At the ML-r2SCAN+rVV10 level, O₂LiF₅ (Cmmm) shows an estimated derivative of the band gap with respect to ln V of -0.02 eV. According to ML-r2SCAN meta-GGA, Co₅MgSc₁₂ (Immm) has a largest atom-resolved magnetic moment of 1.13 μ_B. At the ML-r2SCAN meta-GGA level, Pd₂CoAs (R3̄m) shows a density of states at the Fermi level of 0.403 per eV per atom. At the ML-r2SCAN+U level, Ni₆SeF₁₀ (P1̄) shows an elastic modulus of 93 GPa. According to ML-r2SCAN+U, Fe₂Ba₃O₆ (R3̄) has a net magnetization of 0.000 T. At the ML-r2SCAN+rVV10 level, NbGeTeS₃ (P3m1) shows an ε″ (interband, 2 eV) of 6.07. According to ML-HSE06 hybrid DFT, Au₆O₈S (R3̄) has a cell volume per atom of 16.1 Å³/atom. According to ML-r2SCAN+rVV10, PtLi₂S₃ (P3̄1m) has an estimated smallest valence-to-conduction band separation at the same k-point of 1.60 eV. At the ML-r2SCAN+rVV10 level, a film of trigonal Ti₃O (0001) on trigonal MgI₂ (0001) shows an interfacial dipole of 1.54 eV. At the ML-r2SCAN meta-GGA level, CuCoTi₄ (P4/mmm) shows an estimated electronic band gap E_g with SOC included of 0.00 eV. At the ML-r2SCAN meta-GGA level, Sc₃Si₂Ag₂ (Cmmm) shows an estimated electronic band gap E_g with SOC included of 0.01 eV. According to ML-r2SCAN+rVV10, C₁₅H₁₂ClFN₂O₄ (P1) has a minimum lattice thermal conductivity κ_min of 0.89 W/m·K.